1. Ir2Tc(110) surface (Immm, No. 71): ML-r2SCAN surface energy 2.85 J/m²
2. Co5Rh3 (C2/c), (010) surface: ML-r2SCAN surface energy 2.26 J/m²
3. Pt3TaTi(40-1) surface (C2/m, No. 12): ML-r2SCAN surface energy 2.15 J/m²
4. N6Ni2Zr3(0001) surface (R-3m, No. 166): ML-PBEsol surface energy 0.81 J/m²
5. Sc2Te13Yb2(001) surface (Pm, No. 6): ML-r2SCAN surface energy 0.12 J/m²
6. F10Mo2O4Rb2Si(11-20) surface (P3m1, No. 156): ML-r2SCAN surface energy 0.17 J/m²
7. BaO3Os(010) surface (Pnma, No. 62): ML-r2SCAN surface energy 1.02 J/m²
8. SrO2 (Pa-3), (100) surface: ML-r²SCAN+rVV10 surface energy 0.53 J/m²
9. S4ScU(601) surface (C2/m, No. 12): ML-r²SCAN+rVV10 surface energy 0.42 J/m²
10. GaZnSe (P-3m1), (01-11) surface: ML-r²SCAN+D4 surface energy 0.43 J/m²
11. GaBe4 (P-3m1), (10-11) surface: ML-r2SCAN surface energy 1.12 J/m²
12. RbSbTeO6 (Imma), (101) surface: ML-r2SCAN surface energy 1.10 J/m²